Crystal, Space group, System, Functional, Remark, Result
BaAl2Te3Se, P1, -, ML-r2SCAN+rVV10, -, SOC-corrected cohesive energy 3.81 eV per atom
PtAl3Y5Ca6O20, P21/c, at 300 kelvin, ML-r²SCAN, -, median relaxation time of heat-carrying phonons 8.0 ps
SiInGa14, Amm2, -, ML-r²SCAN, -, "ε″ (interband, 0.75 eV) 148"
InZnAg3, P-1, -, ML-r²SCAN, -, density of states at the Fermi energy 0.241 per eV per atom
AlKSe2, Pna21, -, ML-r²SCAN, -, largest frequency gap in the phonon band structure 80 cm⁻¹
Ca3Ta6Ga2Bi4O27, C2/m, -, ML-r2SCAN with spin–orbit coupling, -, VB spin splitting 0.00 meV
Sr2Mg17, R-3m, -, ML-r²SCAN, -, elastic anisotropy (universal index) 0.076
TiV2O7, Pa-3, -, ML-r²SCAN, -, Debye temperature from the mean lattice vibrational frequency 762 K
Ca3HgO4, Pmn21, at 300 kelvin, ML-r²SCAN, -, phononic thermal diffusivity 2.36 mm²/s
Sr3Ge4P6, P21/m, at 300 K, ML-r2SCAN+rVV10, -, CV per unit volume 1.61 MJ/(m³ K)
NaCuZnSiTe4, I-4, Cu vacancy, ML-r2SCAN+rVV10 with HSE06 band edges, further charges may be stable, trap depth Ec − Et (−1/0) 1.47 eV
Ba2ThZr3N6, C2/m, -, ML-r²SCAN, -, elastic tensor component C11 292 GPa
InAg2CaF8, P2/m, -, ML-r²SCAN, -, cohesive energy per atom 3.89 eV per atom
ScCoIr2B, P4/mmm, -, ML-r²SCAN, -, 400–700 nm absorption cross section per volume of a sphere in water in the small-particle limit 9.01 μm²/μm³
Au5Pd6FeAl2, Pm-3n, -, ML-r²SCAN, -, ratio of bulk modulus to shear modulus 3.82
SrAu2F12 (strontium hexafluoroaurate), C2/c, -, ML-r2SCAN+rVV10, -, predicted slope of the minimum direct gap vs. ln(V/V0) 0.74 eV